Machine-learning estimates for real and hypothetical materials (not calculations):

ML-r2SCAN run on Na2BaP2O7 (P-1) finished: high-frequency dielectric constant ε∞ = 2.47